Re in P63/mmc, dilute Co solute | ML-r²SCAN | dissolution energy from the elemental solute 0.26 eV